Task: estimate the ML-DD-RSH-CAM result for the Li_Be defect in Cd3BeTe4 (P-43m, no. 215) (remark: further charges may be stable).
Answer: transition level ε(0/-) measured from the VBM 0.10 eV

Task: estimate the ML-DFT-HSE06 result for the N_Si defect in BaSiN2 (Pna2_1, no. 33) (remark: further charges may be stable).
Answer: transition level ε(0/-) measured from the VBM 2.32 eV

Task: estimate the ML-DFT-HSE06 result for the Nb_W defect in WSe2 (P6_3/mmc, no. 194) (remark: further charges may be stable).
Answer: transition level ε(0/-) measured from the VBM 0.13 eV

Q: What does ML-DFT-HSE06 give for the V_As defect in Na6AlSi2As15 (P4_2cm, no. 101) (remark: further charges may be stable)?
A: The transition level ε(0/-) measured from the VBM is 1.04 eV.

Q: What does ML-r2SCAN with HSE06 band edges give for the K_Ba defect in BaSr2AlO4F (I4/mcm, no. 140) (remark: further charges may be stable)?
A: The transition level ε(0/-) measured from the VBM is 1.07 eV.

Task: estimate the ML-r2SCAN+rVV10 with HSE06 band edges result for the C_Sb defect in Al5Sb4P (I-4, no. 82) (remark: further charges may be stable).
Answer: transition level ε(0/-) measured from the VBM 0.03 eV

Q: What does ML-r2SCAN with HSE06 band edges give for the N_O defect in Y3O4Br (Cmcm, no. 63) (remark: further charges may be stable)?
A: The transition level ε(0/-) measured from the VBM is 2.36 eV.

Q: What does ML-DD-RSH-CAM give for the Sb_As defect in KAsF6 (R-3m, no. 166) (remark: further charges may be stable)?
A: The transition level ε(0/-) measured from the VBM is 9.34 eV.

Q: What does ML-r2SCAN+rVV10 with HSE06 band edges give for the Li_Ti defect in Ti2Cd2As3P (C2, no. 5) (remark: further charges may be stable)?
A: The transition level ε(0/-) measured from the VBM is 0.11 eV.

Task: estimate the ML-r2SCAN with HSE06 band edges result for the V_O defect in Y2MgIn2Ge2O11 (Pmn2_1, no. 31) (remark: further charges may be stable).
Answer: transition level ε(0/-) measured from the VBM 4.28 eV

Task: estimate the ML-r2SCAN+rVV10 with HSE06 band edges result for the Mg_Al defect in InAlTe3 (Cc, no. 9) (remark: further charges may be stable).
Answer: transition level ε(0/-) measured from the VBM 0.13 eV

Task: estimate the ML-DD-RSH-CAM result for the N_O defect in Sr2TiZn11S2O13 (Pm, no. 6) (remark: further charges may be stable).
Answer: transition level ε(0/-) measured from the VBM 1.97 eV